Machine-learning estimates, not calculations

{"compound": "I4/mmm TiAl3(001) on Pm-3n Nb3Ge(110)", "method": "ML-estimated r2SCAN+rVV10", "work per unit area to separate the interface into two free surfaces [J/m2]": 4}